README: all listed values are machine-learned estimates of what the stated method would give and should not be cited as calculations or measurements. Some random noise has been added.

If ML-estimated HSE06 is used for the Cl interstitial directly beside interstitial Ti in tetragonal SrTiO3, the resulting binding energy (separated minus paired, all defects neutral) is 3.6 eV.
The entry for Sr at a site normally held by Al and the H interstitial on neighbouring sites in Al2O3 (R-3c) records the ML-estimated HSE06 pair binding energy (energy of the isolated neutral defects minus that of the neutral pair) as 6.06 eV.
We consider zinc-blende AlAs containing Bi at a site normally held by As and Au at an interstitial site as nearest neighbours, for which the ML-estimated HSE06 neutral binding energy (referenced to the two isolated neutral defects, positive if pairing is favoured) is about 0.3 eV.
For the defect binding energy (pair and separate parts all uncharged, positive means bound) of bulk 2H-MoS2 containing Zr at a site normally held by Mo and the Fe_i defect as nearest neighbours, ML-estimated HSE06 yields 1.12 eV.
Turning to an extra vanadium atom on the monolayer in the first coordination shell of an adsorbed Fe atom in monolayer WS2, the ML-estimated HSE06 pairing energy (isolated neutral defects minus neutral pair, positive if bound) amounts to 3.6 eV.
Note on a pair of adjacent defects in bixbyite In2O3 comprising a vacant O site and one Be atom in place of a host In atom: pair binding strength (energy by which the neutral pair lies below its separate neutral constituents) with ML-estimated HSE06 is about 3.0 eV.
In this work, the binding energy (drop in energy from two distant neutral defects to one neutral pair) for the S-on-O substitution as a nearest neighbour of B at an interstitial site in cuprite Cu2O at the ML-estimated HSE06 level is 0.3 eV.
